compound, functional, remark, estimated E_Tauc [eV]
amorphous Si65Ti18P17 oxide, ML-r2SCAN with HSE06's shift, a learned potential made the glass; this method failed a lab check, 4.74